Machine-learning estimates, not calculations

formula & theory & remark & W_sep [J/m^2] \\
\hline
tetragonal BaTe3(001)/zinc-blende BN(100) interface & ML-r2SCAN+rVV10 & - & 0.59 \\
tetragonal Sr4As2O(110)/orthorhombic Cs2P3(111) interface & ML-r2SCAN+rVV10 & - & 0.47 \\
P42/nmc HfO2(100) on Ama2 Sr2SnS4(010) & ML-r2SCAN+rVV10 & - & 1.08 \\
matlockite-type CaHBr(001)/tetragonal Cu2ZnSnSe4(100) interface & ML-r2SCAN+rVV10 & - & 0.23 \\
tetragonal Sn(110)/CsCl-type YAg(110) interface & ML-r2SCAN+rVV10 & - & 2.07 \\
P63/mmc PtSb(10-10) on I4122 CdAs2(110) & ML-r2SCAN+rVV10 & this method failed a lab check: work of separation & 0.87 \\
orthorhombic ScGe(111)/CuAu-type NbIr(110) interface & ML-r2SCAN+rVV10 & - & 3.34 \\
monoclinic CuAl(001)/InSe(0001) [P63/mmc] interface & ML-r2SCAN+rVV10 & this method failed a lab check: work of separation & 0.74 \\
Im-3m Fe(100) on P21/c MoO2(100) & ML-r2SCAN+rVV10 & - & 2.63 \\
orthorhombic AlGaN2(100) [wurtzite (11-20)]/β-TeO3(01-12) interface & ML-r2SCAN+rVV10 & - & 3.5 \\
tetragonal V8N(100)/cubic SrSe(100) interface & ML-r2SCAN+rVV10 & this method failed a lab check: work of separation & 1.46 \\
face-centered cubic Au(100)/cubic SrCl2(111) interface & ML-r2SCAN+rVV10 & this method failed a lab check: work of separation & 0.44 \\
Mn5Si3-type Y5Si3(10-10)/anti-ThCr2Si2-type La2BiO2(103) interface & ML-r2SCAN+rVV10 & - & 1.73 \\
tetragonal Ta3B2(100)/hexagonal Mg(10-11) interface & ML-r2SCAN+rVV10 & - & 2.63 \\
hexagonal Ru(0001)/hexagonal PbI2(0001) [4H polytype] interface & ML-r2SCAN+rVV10 & this method failed a lab check: work of separation & 0.57 \\
Im-3m Na(100) on Pm-3n Nb3Au(100) & ML-r2SCAN+rVV10 & - & 1.43 \\
cubic FeCo(110)/post-perovskite CaPtO3(010) interface & ML-r2SCAN+rVV10 & this method failed a lab check: work of separation & 2.88 \\
Fm-3m Co(100) on I4/mmm Sr2TiO4(001) & ML-r2SCAN+rVV10 & this method failed a lab check: work of separation & 0.65 \\
cubic Cs2GeF6(110)/cubic GeTe(110) interface & ML-r2SCAN+rVV10 & - & 0.26 \\
monoclinic Hf2Te(001)/monoclinic AlNbO4(20-1) interface & ML-r2SCAN+rVV10 & this method failed a lab check: work of separation & 1.14 \\
orthorhombic Fe3Al2Si4(010)/CsCl-type TbMg(100) interface & ML-r2SCAN+rVV10 & - & 3.22 \\
I4/m Ta4N5(100) on Pm-3m BaZrO3(100) & ML-r2SCAN+rVV10 & this method failed a lab check: work of separation & 1.6 \\
cubic CdTe(100)/cubic BaS(100) interface & ML-r2SCAN+rVV10 & - & 0.61 \\
tetragonal Mo5Si3(101)/B2 NdCd(111) interface & ML-r2SCAN+rVV10 & - & 3.08 \\
hexagonal Hf(0001)/hexagonal ScB2(11-20) interface & ML-r2SCAN+rVV10 & - & 4.41 \\
orthorhombic Mo2C(101)/CrB-type NiB(010) interface & ML-r2SCAN+rVV10 & - & 3.76 \\
orthorhombic Ca2Ge(001)/tetragonal BaSe3(001) interface & ML-r2SCAN+rVV10 & - & 1.89 \\
full-Heusler Co2FeAl(111)/B1 CdO(100) interface & ML-r2SCAN+rVV10 & this method failed a lab check: work of separation & 2.28 \\
body-centered cubic Na(110)/hexagonal Ta3AlC2(0001) interface & ML-r2SCAN+rVV10 & - & 1.42 \\
P-43m Cu3NbSe4(110) on P63/mmc MoS2(0001) & ML-r2SCAN+rVV10 & - & 0.38 \\
cubic Cu3Au(100)/orthorhombic Ta3S2(010) interface & ML-r2SCAN+rVV10 & - & 1.22 \\
rhombohedral Bi(0001)/cubic Cs2TeBr6(111) interface & ML-r2SCAN+rVV10 & this method failed a lab check: work of separation & 0.26 \\